Machine-learning estimates, not calculations

crystal, functional, remark, interfacial work of separation [J m⁻²]
Ga(010)/TiSi-terminated Ti₅Si₃(10−11) stack, ML-estimated r²SCAN+rVV10, "this method has passed no lab check, and failed one on pairs that react", 2.8
Al(110) [Fm-3m]/ScRh₃(100) [Pm-3m] stack, ML-estimated r²SCAN+rVV10, -, 5.44
Pnma GdScO3(100) on Fm-3m HgF2(110), ML-estimated r²SCAN+rVV10, -, 2.58
TiIr₃(111) [Pm-3m]/LaRhO₃(110) [Pnma] stack, ML-estimated r²SCAN+rVV10, this method failed a lab check: work of separation, 2.92
K(100) [Im-3m]/Ru₇B₃(0001) [P6₃mc] stack, ML-estimated r²SCAN+rVV10, -, 1.48
NiB(010) [Cmcm]/PtS₂(0001) [P-3m1] stack, ML-estimated r²SCAN+rVV10, this method failed a lab check: work of separation, 1.26
LaRh(010) [Cmcm]/LaOCl(001) [P4/nmm] stack, ML-estimated r²SCAN+rVV10, this method failed a lab check: work of separation, 0.63
LaSe(100) [Fm-3m]/Cu₂ZnGeSe₄(001) [I-42m] stack, ML-estimated r²SCAN+rVV10, this method failed a lab check: work of separation, 1.24